Estimates for ideal, clean interfaces

Task: estimate the ML-predicted r²SCAN+rVV10 result for orthorhombic Bi2O2S (011)/orthorhombic BaTiO3 (100).
Answer: separation work 1.05 J m⁻²

Task: estimate the ML-predicted r²SCAN+rVV10 result for cubic Ni3Ge (110)/fcc Ag (100).
Answer: separation work 2.75 J m⁻²

Q: What does ML-predicted r²SCAN+rVV10 give for α2-Ti3Al (10-10)/orthorhombic BaGeO3 (001) (remark: this method failed a lab check: work of separation)?
A: The separation work is 2.1 J m⁻².

Q: What does ML-predicted r²SCAN+rVV10 give for fcc Cu (111)/CsCl-type ThTe (111)?
A: The separation work is 2.42 J m⁻².

Q: What does ML-predicted r²SCAN+rVV10 give for body-centered tetragonal In (001)/orthorhombic Ca2SiO4 (100) (remark: this method failed a lab check: work of separation)?
A: The separation work is 0.75 J m⁻².

Q: What does ML-predicted r²SCAN+rVV10 give for the Ta2O5 (111) (B-type pentoxide type)–Mg (0001) interface (remark: this method failed a lab check: a work of adhesion's change between two substrates)?
A: The ideal work of separation (W_sep) is 1.08 J m⁻².

Task: estimate the ML-predicted r²SCAN+rVV10 result for the TaN (001) (rock salt structure)–Nb (110) interface (remark: this method has passed no lab check, and failed one on pairs that react).
Answer: ideal work of separation (W_sep) 3.28 J m⁻²

Q: What does ML-predicted r²SCAN+rVV10 give for hexagonal TiSe (10-10)/hexagonal VP (10-10)?
A: The separation work is 1.55 J m⁻².